Crystal	Symmetry	Theory	Electronic dielectric constant
Pb2CdWO6	P21/c	ML-DFT-r2SCAN	5.95